Formula & Space group & System & Theory & Vacuum work function [eV] \\
\hline
Sc-Mg compound Sc$_3$Mg$_2$ & Cmcm & (1 1 4) slab & ML-r2SCAN & 3.64 \\